# Neural-network predictions (not calculations)

compound & symmetry & functional & abs. cross section per particle volume (small sphere in water, 400–700 nm) [μm²/μm³] \\
\hline
LaMg9W3 & C2/m & ML-DFT-r2SCAN & 16 \\
Hf4Pt & I4/m & ML-DFT-r2SCAN & 16 \\